Learned estimates of DFT results for possibly hypothetical materials.

ML-r²SCAN run on Sc2Pt on diamond(110) finished: interface energy = 3.21 J/m²
an ML model of a dielectric-dependent hybrid+SOC run on β-Al0.5In0.5GaO3/β-Al0.75In0.25GaO3 interface, coherently strained to (001)-oriented β-Al0.75Ga1.25O3 (remark: this method failed a lab check) finished: electron barrier from the first layer into the second = 0.54 eV
ML-HSE06 on a learned potential's paths run on alpha-zinc orthovanadate, zinc diffusion via vacancies, ion charge: 2, path: the easiest finished: migration barrier = 0.76 eV
ML-HSE06+SOC run on AlGaP (Al content 31.25%)/AlAs interface, coherently strained to (001)-oriented GaAs (remark: this method failed a lab check) finished: electron barrier from the first layer into the second = 0.14 eV
ML-r²SCAN run on Sr5Si3 in I4/mcm, No. 140, neutral silicon vacancy, Si-rich chemical potentials finished: formation energy = 1.67 eV
ML-HSE06 on a learned potential's paths run on Sr3La(CN2)2F5 in Cm, No. 8, interstitial fluorine diffusion, ion charge: -1, path: the easiest finished: migration barrier = 0.33 eV
ML-HSE06+SOC run on InAsSb (Sb content 12.5%)/AlGaSb (Al content 31.25%) interface, coherently strained to (001)-oriented InP (remark: this method failed a lab check) finished: hole barrier from the first layer into the second = -0.39 eV
ML-r²SCAN+rVV10 with HSE06 band edges run on BaAgP(10-12) [P63/mmc] on a Li3Sb(110) [Fm-3m] substrate finished: valence offset (film less substrate) = 0.12 eV